# Properties predicted by machine learning for possibly hypothetical materials

Be$_{4}$SiN$_{4}$ (Pmma, orthorhombic) by ML-r²SCAN -> average lattice thermal conductivity κ$_{L}$ at 300 K without isotope scattering (Boltzmann transport equation, r2SCAN) 52 W m⁻¹ K⁻¹